Within ML-HSE, nitrogen replacing oxygen in Bi3(TeO6)(BO3) (P63, hexagonal) (remark: further charges may be stable) is found to have a (0/-) charge transition level below the CBM of 2.87 eV.
ZrRhZn2 (I4/mmm, tetragonal) was studied in ML-r²SCAN, where its R(633 nm) equals 51.7 %.
Within ML-r²SCAN, Pu5Al2Pd3 (Cmce, orthorhombic) is found to have an interband ε2 at 0.75 eV of 54.
Within ML-r²SCAN, BaLa2PdO6 (R3, rhombohedral) is found to have an unsigned hydrostatic piezo coefficient dh of 5.83 pC/N.